Surrogate-model predictions

Formula, Functional, Remark, Work of separation [J/m²]
tetragonal NiF₂ (100) on rhombohedral Bi₄Te₃ (10-14), ML-estimated r2SCAN+rVV10, -, 0.36
hexagonal Nb₂AlC (0001) on hexagonal GaN (0001)A, ML-estimated r2SCAN+rVV10, this method failed a lab check: work of separation, 4.6
cubic Pd₃Sn (100) on γ′-Cu₃Al (021), ML-estimated r2SCAN+rVV10, -, 3.36
MAX-phase Ti₂GaN (0001) on orthorhombic Ag₃Sn (100), ML-estimated r2SCAN+rVV10, -, 3.66
hexagonal YCu₅ (0001) on tetragonal Cu₂CdSiTe₄ (001), ML-estimated r2SCAN+rVV10, this method failed a lab check: work of separation, 1.68
tetragonal Nb₃B₂ (111) on tetragonal Ti₂N (210), ML-estimated r2SCAN+rVV10, -, 4.7
hexagonal YB₂ (11-20) on hexagonal PtSn (10-11), ML-estimated r2SCAN+rVV10, -, 2.98
rock-salt KH (110) on monoclinic Al₂O₃ (100), ML-estimated r2SCAN+rVV10, -, 0.85
I4/mmm WSi2(110) on Pm-3m VRh3(110), ML-estimated r2SCAN+rVV10, -, 4.7
cubic LaMg₂ (100) on orthorhombic YF₃ (010), ML-estimated r2SCAN+rVV10, this method failed a lab check: work of separation, 0.64
hexagonal MgB₂ (10-11) on tetragonal Cu₂HgSiTe₄ (001), ML-estimated r2SCAN+rVV10, this method failed a lab check: work of separation, 0.97
L12 Ni₃Si (110) on fcc Au (100), ML-estimated r2SCAN+rVV10, -, 3.24
Fm-3m HoS(100) on C2/c Bi2Se3O10(110), ML-estimated r2SCAN+rVV10, this method failed a lab check: work of separation, 1.53
B₂₇-TiB (001) on cubic InP (100), ML-estimated r2SCAN+rVV10, this method failed a lab check: work of separation, 3.15
tetragonal TiGa₃ (112) on rhombohedral Sr₃P₂O₈ (01-15), ML-estimated r2SCAN+rVV10, this method failed a lab check: work of separation, 0.99
monoclinic NbSb₂ (20-1) on δ-NbN (100), ML-estimated r2SCAN+rVV10, -, 1.3